Machine-learning estimates, not calculations

| formula | symmetry | case | functional | result |
|---|---|---|---|---|
| Al2O3 | - | Hf interstitial [0], corundum | estimated r2SCAN | diffusion barrier 2.11 eV |
| SiO2 | P3221 | P on O moving with a neighbouring V_O, q = 0, α-quartz | estimated HSE06 | migration barrier 4.46 eV |